Estimated by a model fitted to DFT

Task: estimate the surrogate r2SCAN+rVV10 result for the orthorhombic Ru2Si(100)/hexagonal WC(10-10) interface.
Answer: ideal work of separation (W_sep) 5.03 J/m2

Q: What does surrogate r2SCAN+rVV10 give for the fcc Cu(110)/rhombohedral KHoS2(0001) interface (remark: this method failed a lab check: work of separation)?
A: The ideal work of separation (W_sep) is 0.37 J/m2.

Q: What does surrogate r2SCAN+rVV10 give for P4/nmm Ba2OTe(001) on I41/a CaWO4(001)?
A: The ideal work of separation (W_sep) is 0.6 J/m2.

Q: What does surrogate r2SCAN+rVV10 give for the hexagonal Zr(0001)/cubic LaRh2(100) interface?
A: The ideal work of separation (W_sep) is 3.89 J/m2.

Task: estimate the surrogate r2SCAN+rVV10 result for P63/mmc WS2(0001) on Fm-3m SnF3(111).
Answer: ideal work of separation (W_sep) 0.14 J/m2

Task: estimate the surrogate r2SCAN+rVV10 result for the L12 ThRh3(100)/half-Heusler TmNiSb(100) interface (remark: this method failed a lab check: work of separation).
Answer: ideal work of separation (W_sep) 3.55 J/m2

Task: estimate the surrogate r2SCAN+rVV10 result for the tetragonal K2PtCl4(001)/B1 HoN(100) interface.
Answer: ideal work of separation (W_sep) 0.31 J/m2

Task: estimate the surrogate r2SCAN+rVV10 result for the monoclinic HfTe3(001)/layered perovskite Ca3Ti2O7(100) interface (remark: this method failed a lab check: work of separation).
Answer: ideal work of separation (W_sep) 0.47 J/m2

Task: estimate the surrogate r2SCAN+rVV10 result for Fd-3m MgCu2(100) on Cmc21 Rb2Se3(010) (remark: this method failed a lab check: work of separation).
Answer: ideal work of separation (W_sep) 1.06 J/m2

Task: estimate the surrogate r2SCAN+rVV10 result for the face-centered cubic Rh(100)/hexagonal Ti(10-10) interface.
Answer: ideal work of separation (W_sep) 6.27 J/m2

Q: What does surrogate r2SCAN+rVV10 give for Ag(111) on B-terminated rhombohedral MoB2-type MoB2(0001) (remark: this method has passed no lab check, and failed one on pairs that react)?
A: The separation work is 2.25 J/m2.

Q: What does surrogate r2SCAN+rVV10 give for the orthorhombic CaTi2O4(001)/tetragonal NbAs(101) interface?
A: The ideal work of separation (W_sep) is 1.69 J/m2.